- Tb2MgNi2 in #127: ML-r2SCAN ωp 3.6 eV
- Sr2TeO5(110) in #1: ML-r2SCAN VBM depth below vacuum 5.0 eV